Estimates, from a fitted model

For each compound: ML-estimated band gap [eV]; ML-estimated room-temperature thermal conductivity [W m⁻¹ K⁻¹]
NaAg₃RhS₄, 1.20 0.481
Ca₃Re₃IrF₃₁, 2.53 1.08
C₀.₉₈B₀.₀₂O, 5.86 3.78
Al₀.₃₄Ga₀.₆₆As, 1.88 12.7
Se₀.₉₂S₀.₀₈, 1.94 1.05
Sr₄Ga₆MoO₁₆, 4.19 2.33
TiZn₆O₈, 3.33 3.33
Mg₀.₂₅Ba₀.₇₅O (P6₃mc), 4.49 1.51